Estimates for ideal, clean interfaces

[ML-r2SCAN+rVV10] I4/mmm TiAl3(101) on P6/mmm YCu5(0001): ideal work of separation (W_sep) = 3.3 J m-2
[ML-r2SCAN+rVV10] orthorhombic perovskite-structured SrHfO₃ (001)–Pt₃Sn (111) interface (remark: this method failed a lab check: a work of adhesion's change between two substrates): separation work = 1.2 J m-2